Machine-learning estimates, not calculations

ML-predicted r2SCAN+rVV10 predicts that P-3m1 MgCl2(0001) on Cmcm Al2TiO5(010) has a work of separation of 0.3 J/m².
ML-predicted r2SCAN+rVV10 predicts that Fm-3m Al(111) on I-42d SiO2(001) (remark: this method failed a lab check: work of separation) has a work of separation of 1.8 J/m².